Values estimated by a neural network for real and hypothetical materials

Task: estimate the ML-r2SCAN meta-GGA result for Al1 Co2 Ni5 in P4/mmm, tetragonal.
Answer: L* 84.3

Q: What does ML-r2SCAN meta-GGA give for Ni3 Pt1 Te4 in I4mm, tetragonal?
A: The L* is 78.5.

Task: estimate the ML-r2SCAN meta-GGA result for Y4Nb6Ge2B11 in Pmmm.
Answer: L* 74.9

Task: estimate the ML-r2SCAN meta-GGA result for Ba10Bi4O3 in I4/mmm.
Answer: L* 63.3

Q: What does ML-r2SCAN meta-GGA give for Ga5 Sr2 Zn3 in P4̄m2, tetragonal?
A: The L* is 81.2.

Task: estimate the ML-r2SCAN meta-GGA result for Ni1 Rh1 Si4 in R3̄m, rhombohedral.
Answer: L* 67.3

Q: What does ML-r2SCAN meta-GGA give for Ir5 Rh2 V1 in Immm, orthorhombic?
A: The L* is 88.9.

Task: estimate the ML-r2SCAN+rVV10 result for Cs1 P2 Sc6 Se3 in C2/m, monoclinic.
Answer: L* 56.1

Q: What does ML-r2SCAN meta-GGA give for Hf6MgPt in I4/mmm?
A: The L* is 80.7.

Q: What does ML-r2SCAN meta-GGA give for Cu3 Ir1 La2 in R3̄m, rhombohedral?
A: The L* is 78.8.

Q: What does ML-r2SCAN meta-GGA give for Co4Pd3 in I4/mmm?
A: The L* is 85.8.

Q: What does ML-r2SCAN meta-GGA give for Cr3 Ga1 Ta2 in R3̄m, rhombohedral?
A: The L* is 81.5.

Q: What does ML-r2SCAN meta-GGA give for C1 O1 Sc2 in P6₃/mmc, hexagonal?
A: The L* is 64.8.

Task: estimate the ML-r2SCAN meta-GGA result for Sr4Sc3Ti3Ni8Sn2 in P-4m2.
Answer: L* 75.6

Q: What does ML-r2SCAN meta-GGA give for Ge4 Ir1 La2 Ti1 in Amm2, orthorhombic?
A: The L* is 75.3.

Task: estimate the ML-r2SCAN meta-GGA result for ordered Zr₀.₅Hf₀.₅Sb₃ in P4/mmm, tetragonal.
Answer: L* 81.7

Task: estimate the ML-r2SCAN meta-GGA result for Li6 Nb2 S20 Sc3 Sn6 in Pmmn, orthorhombic.
Answer: L* 61.2

Q: What does ML-r2SCAN meta-GGA give for Ca2 La1 in Imma, orthorhombic?
A: The L* is 84.8.

Q: What does ML-r2SCAN meta-GGA give for Ga1 La1 Pt6 in P4/mmm, tetragonal?
A: The L* is 80.4.

Q: What does ML-r2SCAN meta-GGA give for Y2Ni3Ge5 in Ibam?
A: The L* is 76.5.

Task: estimate the ML-r2SCAN meta-GGA result for Ho1 N1 Rh3 in Pm3̄m, cubic.
Answer: L* 76.2

Q: What does ML-r2SCAN meta-GGA give for Nb1 Pt4 Y2 Zr1 in P2/m, monoclinic?
A: The L* is 77.4.

Q: What does ML-r2SCAN meta-GGA give for Pd8Bi2As in C2/m?
A: The L* is 79.3.

Q: What does ML-r2SCAN meta-GGA give for Ti7CoSb3S14 in P4/nmm?
A: The L* is 68.1.

Q: What does ML-r2SCAN+rVV10 give for Bi2 Ca1 Pt1 in P4/nmm, tetragonal?
A: The L* is 83.9.

Q: What does ML-r2SCAN meta-GGA give for B2 Nb1 Tb1 in Amm2, orthorhombic?
A: The L* is 73.3.

Q: What does ML-r2SCAN meta-GGA give for Mn1 Pd1 Rh1 Se4 in Cm, monoclinic?
A: The L* is 74.7.

Task: estimate the ML-r2SCAN meta-GGA result for Ti4Zn19Ag4 in P4mm.
Answer: L* 79.1

Task: estimate the ML-r2SCAN meta-GGA result for La2Rh2Ga in Immm.
Answer: L* 74.7

Q: What does ML-r2SCAN meta-GGA give for Fe1 Ge5 Nd2 Pd1 Rh9 in I4̄m2, tetragonal?
A: The L* is 78.5.

Q: What does ML-r2SCAN meta-GGA give for TiSc2Ga in R-3m?
A: The L* is 77.0.

Q: What does ML-r2SCAN meta-GGA give for PdAgTe in F-43m?
A: The L* is 54.9.